# Approximate values from a learned model for possibly hypothetical materials (not simulated directly)

ML-r2SCAN run on crystalline W3TaC4 on amorphous Al2O3 with 2 O/nm² between them (remark: a learned potential made the glass) finished: unrelaxed work of separation = 2.5 J/m²